Rough figures, taken from calculations and perturbed at random

Calculations on a F dopant on an O site paired with a W dopant on a Hf site (FO–WHf) in HZO in Pc, no. 7 (ordered alloy structure) with approximate DFT-HSE06 (remark: some electrons of F_O–W_Hf(-2) may be the host's own) yield a (-/2-) level relative to the valence band maximum of 4.58 eV.

With approximate DFT-HSE06, we obtain for substitutional Zn paired with Cr in an interstitial position (Zn<sub>Si</sub>–Cr<sub>i</sub>) in silicon an E<sub>b</sub> ((Zn<sub>Si</sub>-Cr<sub>i</sub>)<sup>0</sup> from Zn<sub>Si</sub><sup>-</sup> + Cr<sub>i</sub><sup>+</sup>, > 0 is attractive) of 1.66 eV.

Calculations on an Al dopant on a Hf site paired with a Zr dopant on a Hf site (AlHf–ZrHf) in monoclinic hafnium oxide with approximate DFT-HSE06 yield an E<sub>b</sub> (Fermi energy at the conduction band edge, > 0 is attractive) of -0.42 eV.

Calculations on substitutional Si paired with a C interstitial (Si<sub>C</sub>–C<sub>i</sub>) in carbon in Fd-3m, no. 227 with approximate DFT-HSE06 yield an E<sub>b</sub> ((Si<sub>C</sub>-C<sub>i</sub>)<sup>2-</sup> from Si<sub>C</sub><sup>0</sup> + C<sub>i</sub><sup>2-</sup>, > 0 is attractive) of 3.15 eV.

With approximate DFT-HSE06, we obtain for a B dopant on an Al site paired with a S dopant on a N site (BAl–SN) in aluminum nitride an E<sub>b</sub> (Fermi energy at mid-gap, > 0 is attractive) of 1.03 eV.

With approximate DFT-HSE06, we obtain for a Hf dopant on an In site paired with a N dopant on an O site (HfIn–NO) in bixbyite indium oxide (remark: Hf_In–N_O(+5) has rearranged away from the named sites; Hf_In–N_O(+5) may not be converged) an E<sub>b</sub> ((Hf<sub>In</sub>-N<sub>O</sub>)<sup>5+</sup> from Hf<sub>In</sub><sup>+</sup> + N<sub>O</sub><sup>4+</sup>, > 0 is attractive) of -1.28 eV.

Calculations on a C dopant on an As site paired with a vacancy on the Al sublattice (CAs–VAl) in aluminum arsenide with approximate DFT-HSE06 (remark: C_As–v_Al(0) can rearrange into a lower defect; C_As–v_Al can rearrange into a lower defect; v_Al(+1) can rearrange into a lower defect; v_Al can rearrange into a lower defect) yield an E<sub>b</sub> (Fermi energy at the valence band edge, > 0 is attractive) of 0.24 eV.

With approximate DFT-HSE06, we obtain for Ni<sub>i</sub> diffusion in orthorhombic disilicon dinitride oxide (+1 charge state, unpaired electrons: 1) a [0 0 1] migration barrier of 0.15 eV.

With approximate DFT-HSE06, we obtain for an oxygen divacancy (VO–VO) in α-alumina in R-3c, no. 167 a (0/-) level relative to the valence band maximum of 7.21 eV.

Calculations on a Mg dopant on a Ti site paired with an Y dopant on a Ti site (MgTi–YTi) in anatase titanium dioxide in I4<sub>1</sub>/amd, no. 141 with approximate DFT-HSE06 yield a (-/3-) level relative to the valence band maximum of 1.09 eV.

With approximate DFT-HSE06, we obtain for a Zn dopant on a Cu site paired with H in an interstitial position (Zn<sub>Cu</sub>–H<sub>i</sub>) in cuprite cuprous oxide an E<sub>b</sub> ((Zn<sub>Cu</sub>-H<sub>i</sub>)<sup>+</sup> from Zn<sub>Cu</sub><sup>+</sup> + H<sub>i</sub><sup>0</sup>, > 0 is attractive) of -0.41 eV.

Calculations on Mn<sub>i</sub> diffusion in bulk 2H-tungsten diselenide (+2 charge state, unpaired electrons: 5) with approximate DFT-HSE06 yield a ΔE<sub>m</sub> for migration in the (0 0 1) plane of 0.89 eV.

With approximate DFT-HSE06, we obtain for a Cl dopant on an O site paired with a N dopant on an O site (ClO–NO) in monoclinic gallium oxide an E<sub>b</sub> (Fermi energy at the conduction band edge, > 0 is attractive) of 0.73 eV.

Calculations on a Zr dopant on an Y site paired with a Zr dopant on an Y site (ZrY–ZrY) in cubic yttrium oxide in Ia-3, no. 206 with approximate DFT-HSE06 yield an E<sub>b</sub> (neutral pair from neutral constituents, > 0 is attractive) of 0.61 eV.

Calculations on an In dopant on a Ga site paired with a Se dopant on an As site (InGa–SeAs) in gallium arsenide with approximate DFT-HSE06 yield an E<sub>b</sub> (neutral pair from neutral constituents, > 0 is attractive) of 0.22 eV.

With approximate DFT-HSE06, we obtain for a vanadium dopant on a Si site paired with a vacancy on the Si sublattice in 4H-silicon carbide (remark: vanadium_Si–v_Si can rearrange into a lower defect) a (2-/3-) level relative to the valence band maximum of 2.54 eV.

With approximate DFT-HSE06, we obtain for a C dopant on an O site paired with F in an interstitial position (C<sub>O</sub>–F<sub>i</sub>) in alpha-quartz silica in P3<sub>2</sub>21, no. 154 (remark: C_O–F_i(+3) can rearrange into a lower defect; C_O–F_i(+3) may not be converged; C_O–F_i can rearrange into a lower defect; the host may rearrange around C_O–F_i(+3); F_i(+1) can rearrange into a lower defect; F_i can rearrange into a lower defect) an E<sub>b</sub> ((C<sub>O</sub>-F<sub>i</sub>)<sup>3+</sup> from C<sub>O</sub><sup>2+</sup> + F<sub>i</sub><sup>+</sup>, > 0 is attractive) of 4.32 eV.

With approximate DFT-r2SCAN, we obtain for Cl migration by the vacancy mechanism in GeO2 in P3121 (α-quartz, on O's site, paired with a vacancy of O, charge +1) a [0 0 1] migration barrier of 3.73 eV.

With approximate DFT-r2SCAN, we obtain for migration of the Re<sub>Ni</sub>–V<sub>Ni</sub> pair in fluorite-type nickel disilicide (remark: The final single points moved r2SCAN's barrier by +0.30 eV, so it depends on the k-points, or on which electronic state a run finds; In r2SCAN the search met a form with two or more host atoms on other elements' sites, 2.6 eV under the path's top; The r2SCAN search in 96 sites also met a path whose top is at only about 2.8 eV) a ΔE<sub>m</sub> for 3D migration of 4.77 eV.

With approximate DFT-HSE06, we obtain for a vacancy of O next to interstitial H in monoclinic ZrO2 in P21/c (remark: the atom fills the vacancy) an E<sub>b</sub> (neutral pair from neutral constituents, > 0 is attractive) of 2.64 eV.

With approximate DFT-HSE06, we obtain for a Cl dopant on a Te site paired with a N dopant on a Te site (ClTe–NTe) in zinc telluride an E<sub>b</sub> ((Cl<sub>Te</sub>-N<sub>Te</sub>)<sup>0</sup> from Cl<sub>Te</sub><sup>+</sup> + N<sub>Te</sub><sup>-</sup>, > 0 is attractive) of 0.59 eV.

With approximate DFT-HSE06, we obtain for a S dopant on a P site paired with a vacancy on the Ga sublattice (SP–VGa) in gallium phosphide a (-/2-) level relative to the valence band maximum of 0.94 eV.

Calculations on interstitial F next to interstitial H in wurtzite GaN in P63mc with approximate DFT-HSE06 (remark: F_i–H_i can rearrange into a lower defect; F_i can rearrange into a lower defect) yield an E<sub>b</sub> ((F<sub>i</sub>-H<sub>i</sub>)<sup>+</sup> from F<sub>i</sub><sup>0</sup> + H<sub>i</sub><sup>+</sup>, > 0 is attractive) of 1 eV.

With approximate DFT-r2SCAN, we obtain for Ta<sub>i</sub> diffusion in rhombohedral yttrium oxyfluoride (+5 charge state) (remark: In r2SCAN a form with the displaced host atom further from the guest, or the host further rearranged, lies up to 0.3 eV below the lowest compact form; In r2SCAN the search met a form with two or more host atoms on other elements' sites, 3.6 eV under the path's top; The r2SCAN search in 96 sites also met a path whose top is at only about 2.0 eV) a ΔE<sub>m</sub> for migration in the (0 0 1) plane of 2.87 eV.

With approximate DFT-HSE06, we obtain for a C dopant on an As site paired with H in an interstitial position (C<sub>As</sub>–H<sub>i</sub>) in CuAu-I ordered InGaAs<sub>2</sub> (ordered alloy structure) an E<sub>b</sub> (Fermi energy at the valence band edge, > 0 is attractive) of 1.74 eV.

With approximate DFT-HSE06, we obtain for a Hf dopant on a La site paired with a vacancy on the O sublattice (HfLa–VO) in hexagonal lanthanum oxide in P-3m1, no. 164 (remark: a level of Hf_La(0) may be missing) an E<sub>b</sub> (neutral pair from neutral constituents, > 0 is attractive) of -0.32 eV.

With approximate DFT-HSE06, we obtain for a zinc divacancy (VZn–VZn) in IGZO in P2/m, no. 10 (ordered alloy structure) (remark: v_Zn–v_Zn can rearrange into a lower defect) a (-/3-) level relative to the valence band maximum of 2.32 eV.

Calculations on an Al dopant on a Si site paired with a C dopant on a Si site (AlSi–CSi) in β-silicon nitride with approximate DFT-HSE06 yield a (-/2-) level relative to the valence band maximum of 4.37 eV.